Values estimated by a neural network for known or invented materials (not first-principles results).

ordered In0.25Al0.75N in Pmn21, N self-interstitial; ML-DD-RSH-CAM (remark: further charges may be stable); transition level ε(+/0) measured from the VBM 2.4 eV
PtS in P42/m, interstitial H; ML-r2SCAN with HSE06 band edges (remark: further charges may be stable); transition level ε(+/0) measured from the VBM 1.2 eV
palladium tetrafluoride (PdF4) in Fdd2, H at an interstitial site; ML-r2SCAN with HSE06 band edges (remark: further charges may be stable); transition level ε(+/0) measured from the VBM 1.5 eV
Ca5Sn2As6 in Pbam, substitutional Mg impurity at the Ca site; ML-r2SCAN+rVV10 with HSE06 band edges (remark: further charges may be stable); transition level ε(+/0) measured from the VBM 0.0 eV
K3Sb in Fm-3m, W on Sb's site; ML-r2SCAN+rVV10 with HSE06 band edges (remark: further charges may be stable); transition level ε(+/0) measured from the VBM 0.8 eV
BaGa2Si2O8 in C2/c, substitutional Ge impurity at the Ga site; ML-HSE06 (remark: further charges may be stable); transition level ε(+/0) measured from the VBM 4.7 eV
InAsS3 in Cm, As on In's site; ML-r2SCAN with HSE06 band edges (remark: further charges may be stable); transition level ε(+/0) measured from the VBM 0.4 eV
Li5ScO4 in Pbca, Sc antisite on the Li site; ML-HSE06 (remark: further charges may be stable); transition level ε(+/0) measured from the VBM 5.5 eV
Na3Sn2ClF6 in R-3c, H at an interstitial site; ML-r2SCAN with HSE06 band edges (remark: further charges may be stable); transition level ε(+/0) measured from the VBM 2.5 eV
Mg3Te2S in Cc, Rh on Mg's site; ML-r2SCAN+rVV10 with HSE06 band edges (remark: further charges may be stable); transition level ε(+/0) measured from the VBM 0.7 eV
loellingite iron diarsenide, substitutional Ge impurity at the As site; ML-r2SCAN with HSE06 band edges (remark: further charges may be stable); transition level ε(+/0) measured from the VBM 0.3 eV
thorium oxide (ThO2) in Pbca, Th self-interstitial; ML-r2SCAN with HSE06 band edges (remark: further charges may be stable); transition level ε(+/0) measured from the VBM 4.7 eV